We used a machine-learned model to estimate what the named method would give for every value below; these are not calculations or measurements. Some random noise has been added.

With the ML-estimated DFT-HSE06 functional, the overall cluster binding energy (all species neutral, positive when more stable than the fully separated parts) for a vacant site bordered by one N and one Se in substitutional positions in Ge works out to about 3.9 eV.
The short answer is that the ML-estimated DFT-HSE06 sequential binding energy (energy with which the preformed neutral cluster holds one further neutral interstitial) for one gold atom in an interstitial position added to the dopant-decorated vacancy P4V in diamond-cubic Ge (Fd-3m) is 4.17 eV.
The ML-estimated DFT-HSE06 result for the binding energy Eb (neutral defects, positive = bound) of a defect pair of F at a substitutional site and Ag at a substitutional site in diamond cubic elemental silicon (Fd-3m, no. 227) is about 2.64 eV.
Result for the vacancy-dopant cluster Al2GeV in diamond cubic Si (Fd-3m) (remark: all defects neutral), ML-estimated DFT-HSE06 level, total binding energy: 3.1 eV.
At the ML-estimated DFT-HSE06 level, the trap binding energy (last interstitial only, all species neutral, positive if trapped) for the Pt_i defect held at a vacancy with three C on neighbouring lattice sites in Si (elemental silicon) is 3.07 eV.
ML-estimated DFT-HSE06 puts the total binding energy (fully separated minus clustered, neutral charge states throughout) for a vacancy whose nearest neighbours include two P and one As in α-Ge at about 4.6 eV.
